We used a machine-learned model to estimate what the named method would give for every value below; these are not calculations or measurements. Some random noise has been added.

For reference, the surrogate HSE06 binding energy for the 1NN complex of an extra F atom between lattice sites with Al at an interstitial site in zinc-blende BAs (remark: all defects neutral) is 1.7 eV.
System: the interface between NiAl(110) and molybdenum disilicide-type MoSi2(001) containing S at a coverage of 0.20 ML (remark: not checked against measurements); functional: surrogate r2SCAN; interfacial work of separation: about 1.0 J/m2.
For TiAl(101) on Ti-ended 211 MAX-type Ti2SnC(0001) with 5.8 atoms/nm² of O where the two meet (remark: this method has passed no lab check, and failed one on pairs that react), the relaxed work of separation (cost per unit area of detaching the film, with the impurity on the more favourable face) at the surrogate r2SCAN+rVV10 level of theory is 2.9 J/m2.
For Sc at an interstitial site added to the dopant-decorated vacancy N4V in silicon, the neutral-interstitial binding energy at the surrogate HSE06 level of theory is 1.77 eV.
The surrogate r2SCAN functional places the work of separation (relaxed separated slabs minus the joined interface, per unit area, with the impurity on its preferred side) for the interface between Na(110) and N-ended ε-TaN-type TaN(11-21) containing 3.8 Cl atoms per square nanometre (remark: not checked against measurements) at 1.3 J/m².
Within surrogate r2SCAN, the work of separation for a layer of Ba(110) on a substrate of β-NaFeO2-type MgSiN2(100) with O at a coverage of 1.33 ML sandwiched between them (remark: not checked against measurements) comes to about 1.2 J/m2.
Our surrogate HSE06 estimate of the attachment energy (one extra neutral interstitial joining a neutral cluster, positive if bound) for the vacancy-dopant cluster Bi4V in silicon with an interstitial Na atom attached is 0.7 eV.
This section concerns substitutional F on the O site in the first coordination shell of one Cu atom in an interstitial position in MgO (Fm-3m), whose binding energy (energy released when two neutral defects form a neutral pair) in surrogate HSE06 is about 0.3 eV.
With surrogate HSE06, the binding energy (cost of moving the two defects far apart, all species neutral) for the nearest-neighbour configuration of a single Pt atom replacing Al and Fe substituting for Al in wurtzite AlN is about 1.5 eV.
We report the surrogate HSE06 pair stabilization energy (energy saved by combining two neutral defects into a neutral complex) for SnO2 (P42/mnm) with the Mn interstitial sitting right next to Na at an interstitial site as 0.9 eV.
As for a layer of Sr(111) on a substrate of W2B(101) (CuAl2 structure) with 10.7 atoms of Mn per square nanometre sandwiched between them (remark: this method has passed no lab check, and failed one on pairs that react), the relaxed work of separation with surrogate r2SCAN+rVV10 comes out at 2.7 J/m2.
For SiGe, ordered as zinc blende (the real alloy is random) with the Zr-on-Ge substitution sitting right next to Cu at a site normally held by Si, we find the surrogate HSE06 pair dissociation energy (energy needed to split the neutral pair into isolated neutral defects) to be 1.48 eV.
Surrogate HSE06 neutral complex binding energy for a pair of adjacent defects in rutile TiO2 comprising the Pd-on-Ti substitution and N at a site normally held by O: 1.1 eV.
We report the surrogate r2SCAN work of separation (relaxed, with the impurity staying on whichever surface gives the lower energy) for a film of Sn(100) on Sc-ended ScB2(0001) (aluminium diboride structure) with 4.5 atoms/nm² of Cl at the interface (remark: not checked against measurements) as 0.54 J/m2.
According to surrogate r2SCAN, the relaxed work of separation (impurity left on the energetically preferred surface) for Ce(001) on Ta2C(01-12) (anti-CdI2 structure) with F at an areal density of 4.4 nm^-2 between them (remark: not checked against measurements) equals 2.6 J/m².
The surrogate r2SCAN prediction for the work of separation (relaxed separated slabs minus the joined interface, per unit area, with the impurity on its preferred side) of the Ga(010)/MgF2(100) (rutile structure) stack with Cl at 3/4 monolayer coverage between the layers (remark: not checked against measurements) is 0.12 J/m².
